{"compound": "junction between GaSb and InSb, coherently strained to (110)-oriented InP", "method": "ML-HSE06 + spin-orbit coupling", "remark": "this method failed a lab check", "barrier height for holes going from GaSb to InSb [eV]": -0.3}
{"compound": "junction between SiGe (43.75% Ge) and SiGe (75% Ge), coherently strained to (001)-oriented GaAs", "method": "ML-HSE06 + spin-orbit coupling", "remark": "this method failed a lab check", "barrier height for holes going from Si₀.₅₆₂₅Ge₀.₄₃₇₅ to Si₀.₂₅Ge₀.₇₅ [eV]": -0.2}
{"compound": "junction between Zn₀.₇₅Cd₀.₂₅Se₀.₄₃₇₅Te₀.₅₆₂₅ and Al₀.₂₅Ga₀.₇₅As₀.₈₁₂₅Sb₀.₁₈₇₅, coherently strained to (001)-oriented GaAs", "method": "ML-HSE06 + spin-orbit coupling", "remark": "this method failed a lab check", "barrier height for holes going from Zn₀.₇₅Cd₀.₂₅Se₀.₄₃₇₅Te₀.₅₆₂₅ to Al₀.₂₅Ga₀.₇₅As₀.₈₁₂₅Sb₀.₁₈₇₅ [eV]": -0.2}
{"compound": "junction between In₀.₁₂₅Ga₀.₈₇₅As₀.₁₈₇₅Sb₀.₈₁₂₅ and AlSb, coherently strained to (001)-oriented InAs₀.₆₈₇₅Sb₀.₃₁₂₅", "method": "ML-HSE06 + spin-orbit coupling", "remark": "this method failed a lab check", "barrier height for holes going from In₀.₁₂₅Ga₀.₈₇₅As₀.₁₈₇₅Sb₀.₈₁₂₅ to AlSb [eV]": 0.5}
{"compound": "junction between AlAsSb (18.75% Sb) and Al₀.₃₁₂₅Ga₀.₆₈₇₅As₀.₆₂₅P₀.₃₇₅, coherently strained to (110)-oriented GaAs", "method": "ML-HSE06 + spin-orbit coupling", "remark": "this method failed a lab check", "barrier height for holes going from AlAs₀.₈₁₂₅Sb₀.₁₈₇₅ to Al₀.₃₁₂₅Ga₀.₆₈₇₅As₀.₆₂₅P₀.₃₇₅ [eV]": 0.1}
{"compound": "Zn0.5625Mg0.4375Te/CdSe0.6875Te0.3125 on Zn0.5625Mg0.4375Te(001)", "method": "ML-HSE06 + spin-orbit coupling", "remark": "this method failed a lab check", "barrier height for holes going from Zn₀.₅₆₂₅Mg₀.₄₃₇₅Te to CdSe₀.₆₈₇₅Te₀.₃₁₂₅ [eV]": 0.1}
{"compound": "junction between GaSb and In₀.₃₁₂₅Al₀.₆₈₇₅As₀.₉₃₇₅Sb₀.₀₆₂₅, coherently strained to (110)-oriented InP", "method": "ML-HSE06 + spin-orbit coupling", "remark": "this method failed a lab check", "barrier height for holes going from GaSb to In₀.₃₁₂₅Al₀.₆₈₇₅As₀.₉₃₇₅Sb₀.₀₆₂₅ [eV]": 1.1}
{"compound": "junction between InGaAs (68.75% In) and Al₀.₅₆₂₅Ga₀.₄₃₇₅As₀.₃₇₅Sb₀.₆₂₅, coherently strained to (001)-oriented In₀.₃₇₅Al₀.₆₂₅As", "method": "ML-HSE06 + spin-orbit coupling", "remark": "this method failed a lab check", "barrier height for holes going from In₀.₆₈₇₅Ga₀.₃₁₂₅As to Al₀.₅₆₂₅Ga₀.₄₃₇₅As₀.₃₇₅Sb₀.₆₂₅ [eV]": -0.3}